1. TaNb2AlB8 in P6/mmm: ML-r2SCAN meta-GGA bare Drude plasma energy 5.9 eV
2. orthorhombic Ag4Au3Cd4 in Immm: ML-r2SCAN meta-GGA imaginary part of the interband dielectric function at 2 eV 5.9
3. Ga5Ge in Cmmm: ML-r2SCAN meta-GGA best-axis ρλ 6.2 ×10⁻¹⁶ Ω m²
4. monoclinic TlScCr2O8 in C2/c: ML-r2SCAN meta-GGA density 4.2 g cm⁻³
5. rhombohedral Rb3NaF4 in R-3c: ML-r2SCAN+rVV10 density 3.9 g cm⁻³
6. TaIn2Hf5 in Imm2: ML-r2SCAN meta-GGA imaginary part of the interband dielectric function at 1 eV 36
7. tetragonal Ba3Fe2O6 in I4/mmm: ML-r2SCAN+U and HSE06 wavenumber ν̃ of the most intense IR line 244 cm^-1
8. orthorhombic Zr2Ni3Al2 in Cmmm: ML-r2SCAN meta-GGA C12 112 GPa
9. monoclinic Na2Li2V2Se6 in C2/m: ML-r2SCAN+rVV10 estimated SOC-corrected minimum direct gap 0.6 eV
10. triclinic C19H11Br2SP in P-1: ML-r2SCAN+rVV10 shifted to the HSE06 gap direct optical absorption coefficient α at λ = 589 nm 0 per μm
11. P6_3/mmc PtSn(10-11)/P6/mmm YSi2(10-10) junction: ML-r2SCAN+rVV10 ΔΦ (PtSn relative to YSi2) 0.3 eV
12. rhombohedral MnCr4NiTe4S4 in R-3m: ML-r2SCAN meta-GGA total magnetic moment per atom 0.84 μB/atom
13. trigonal Mn2Ni3Ga in P-3m1: ML-r2SCAN meta-GGA magnitude of the spin polarisation P at the Fermi energy 41 %
14. trigonal Rh2Cu7 in P-31m: ML-r2SCAN+rVV10 maximum local magnetic moment 0.4 Bohr magnetons
15. triclinic Y24Al7ReO48 in P1: ML-r2SCAN and HSE06 wavenumber ν̃ of the most intense IR line 417 cm^-1
16. monoclinic Sr2Au2GaSn3 in Cm: ML-r2SCAN meta-GGA CIE 1976 lightness 78